ML-r²SCAN predicts that a (001)-oriented surface of ZrAs2 (zirconium diarsenide) (space group I4_1/amd) has a surface energy of 0.85 J/m2.
ML-r²SCAN predicts that a (10-2)-oriented F9Li3Nb surface (space group P2_1/m) has a surface energy of 0.24 J/m2.
ML-r2SCAN+rVV10 gives a (010)-oriented Cs8In6Se11 surface (space group Cm) a surface energy of 0.34 J/m2.
ML-r2SCAN+rVV10 predicts that a (010)-oriented Al2InN3 surface (space group Cmc2_1) has a surface energy of 2.25 J/m2.
ML-r2SCAN+rVV10 predicts that a (311)-oriented Er2MgS4 surface (space group Fd-3m) has a surface energy of 0.95 J/m2.
ML-r²SCAN gives a (11-22)-oriented LaPt4Zn6 surface (space group P-6m2) a surface energy of 1.24 J/m2.
ML-r²SCAN predicts that a (110)-oriented surface of Li2SiO3 (dilithium metasilicate) (space group C2/m) has a surface energy of 0.86 J/m2.
ML-r²SCAN predicts that a (-111)-oriented Ca8Mg8NP31Sn16 surface (space group P1) has a surface energy of 0.72 J/m2.
ML-r²SCAN gives the (110) surface of MoTc4Ag3 (space group Cmcm) a surface energy of 1.70 J/m2.
ML-r²SCAN gives the (21-31) surface of ZrScAs (space group P-62m) a surface energy of 1.56 J/m2.
ML-r²SCAN predicts that a (100)-oriented Al2Th surface (space group Fd-3m) has a surface energy of 1.49 J/m2.
ML-r²SCAN gives a (10-1)-oriented AlBPd4 surface (space group C2/m) a surface energy of 1.50 J/m2.